Output of a DFT surrogate for real and hypothetical materials:

With ML-HSE06 hybrid DFT, we obtain for orthorhombic SrTiInOF7(010) in Pbcm (from the bulk band edges) an ionisation energy of 9.13 eV.
With ML-HSE06 hybrid DFT, we obtain for tetragonal InGe2TaO8(100) in I-4m2 (from the bulk band edges) an ionisation energy of 9.12 eV.
With ML-HSE06 hybrid DFT, we obtain for monoclinic BaTi2O2(NbO4)2(010) in P21/c (from the bulk band edges) an ionisation energy of 7.57 eV.
Calculations on the (0001) surface of CsSnAs in P63mc (from the bulk band edges) with ML-r2SCAN meta-GGA yield an ionisation energy of 1.72 eV.
With ML-HSE06 hybrid DFT, we obtain for the (10-12) surface of La2O2(CN2) in P-3m1 (from the bulk band edges) an ionisation energy of 5.93 eV.
Calculations on triclinic ordered Sr2FeW0.2Mo0.8O6(011) in P-1 (from the bulk band edges) with ML-r2SCAN+U+rVV10 yield an ionisation energy of 3.75 eV.
Calculations on triclinic Rb4B9Se9(001) in P-1 (from the bulk band edges) with ML-HSE06 hybrid DFT yield an ionisation energy of 4.96 eV.
Calculations on monoclinic In2SiTe4(110) in C2/m (from the bulk band edges) with ML-HSE06 hybrid DFT yield an ionisation energy of 4.87 eV.
Calculations on monoclinic Ba2ZnSi2O7(001) in C2/c (from the bulk band edges) with ML-r2SCAN meta-GGA yield an ionisation energy of 6.40 eV.
Calculations on the (111) surface of Cs2OsCl6 in Fm-3m (from the bulk band edges) with ML-HSE06 hybrid DFT yield an ionisation energy of 6.20 eV.
With ML-r2SCAN+rVV10, we obtain for rhombohedral Y7As3Se6(21-34) in R-3 (from the bulk band edges) an ionisation energy of 4.82 eV.
With ML-r2SCAN meta-GGA, we obtain for monoclinic Y2Mo4S15(001) in P21/c (from the bulk band edges) an ionisation energy of 6.12 eV.
Calculations on triclinic BaAs2S4(101) in P1 (from the bulk band edges) with ML-HSE06 hybrid DFT yield an ionisation energy of 5.67 eV.
With ML-r2SCAN meta-GGA, we obtain for the (110) surface of MgNiF6 in Fm-3m (from the bulk band edges) an ionisation energy of 10.53 eV.
Calculations on tetragonal NiPd3S4(120) in P42/m (from the bulk band edges) with ML-HSE06 hybrid DFT yield an ionisation energy of 6.21 eV.
With ML-HSE06 hybrid DFT, we obtain for triclinic C15H9Br3N2O2(01-1) in P1 (from the bulk band edges) an ionisation energy of 6.20 eV.
With ML-r2SCAN meta-GGA, we obtain for monoclinic NiCr2Se4(40-1) in C2/m (from the bulk band edges) an ionisation energy of 5.42 eV.
With ML-HSE06 hybrid DFT, we obtain for orthorhombic HfSnSeSO3(100) in Pnma (from the bulk band edges) an ionisation energy of 5.66 eV.
With ML-r2SCAN+rVV10, we obtain for orthorhombic Tl2Te3(110) in Imm2 (from the bulk band edges) an ionisation energy of 4.69 eV.
Calculations on rhombohedral Cs4CdI6(11-20) in R-3c (from the bulk band edges) with ML-r2SCAN+rVV10 yield an ionisation energy of 5.33 eV.
Calculations on tetragonal BaGeP2(101) in I-42d (from the bulk band edges) with ML-r2SCAN+rVV10 yield an ionisation energy of 3.00 eV.
Calculations on trigonal Zn4Ta2O9(10-12) in P-3c1 (from the bulk band edges) with ML-HSE06 hybrid DFT yield an ionisation energy of 8.12 eV.
Calculations on hexagonal NdInO3(11-20) in P63/mmc (from the bulk band edges) with ML-r2SCAN meta-GGA (remark: 4f levels left out) yield an ionisation energy of 5.74 eV.
Calculations on triclinic CaSnO3(11-1) in P-1 (from the bulk band edges) with ML-r2SCAN meta-GGA yield an ionisation energy of 6.37 eV.
With ML-r2SCAN+rVV10, we obtain for triclinic ordered Mg0.5Zn0.5GeAs0.5P1.5(011) in P1 (from the bulk band edges) an ionisation energy of 5.03 eV.
With ML-r2SCAN+rVV10, we obtain for rhombohedral SnCe2Se4(0001) in R-3m (from the bulk band edges) an ionisation energy of 5.19 eV.
Calculations on orthorhombic CdGeTe2(010) in Pna21 (from the bulk band edges) with ML-r2SCAN meta-GGA yield an ionisation energy of 4.98 eV.
With ML-HSE06 hybrid DFT, we obtain for orthorhombic YBiAl2O6(110) in Imm2 (from the bulk band edges) an ionisation energy of 7.01 eV.
Calculations on triclinic Ca2GeN2O(20-1) in P-1 (from the bulk band edges) with ML-HSE06 hybrid DFT yield an ionisation energy of 4.15 eV.
Calculations on tetragonal CsKNpO4(001) in I4mm (from the bulk band edges) with ML-r2SCAN meta-GGA yield an ionisation energy of 3.07 eV.
Calculations on the (100) surface of K2CaV2O7 in P-1 (from the bulk band edges) with ML-r2SCAN meta-GGA yield an ionisation energy of 5.72 eV.
Calculations on tetragonal Sb9VO25(120) in I-4 (from the bulk band edges) with ML-r2SCAN meta-GGA yield an ionisation energy of 8.43 eV.